A fitted model's guesses:

Compound, Space group, System, Method, Result
YAg2LaSe4, P2/m, -, ML-r²SCAN, ε_inf 7.86
CaCuSn₃, No. 65, (010) facet, ML-r²SCAN, carbon adsorption energy calculated with the r²SCAN functional 3.52 eV